# A fitted model's guesses (not simulated directly)

[ML-r2SCAN] crystalline Ti3ScN4 on amorphous Al2O3 (remark: a learned potential made the glass; this method failed a lab check): Φm,eff = 3.4 eV
[ML-r2SCAN] CuPb/amorphous alumina stack (remark: a learned potential made the glass; this method failed a lab check): Φm,eff = 4.1 eV